{"compound": "Hf₃Te₄", "space_group": "P6₃/m, hexagonal", "method": "ML-r2SCAN", "C12 [GPa]": 31}
{"compound": "Ge₂CoAl₃", "space_group": "R-3m, rhombohedral", "method": "ML-r2SCAN", "C12 [GPa]": 70}